Machine-learning estimates, not calculations

wurtzite AlN [P63mc], As on N's site next to Hf on Al's site by ML-estimated HSE06 -> pair binding energy at total charge 0 0.42 eV